Neural-network predictions for known or invented materials

ML-r²SCAN predicts that La<sub>3</sub>S<sub>4</sub>/Si(111) has a γ<sub>int</sub> of 0.76 J/m2. ML-r²SCAN gives CaMg<sub>2</sub>/Ga<sub>2</sub>AsP(001) a γ<sub>int</sub> of -1.03 J/m2.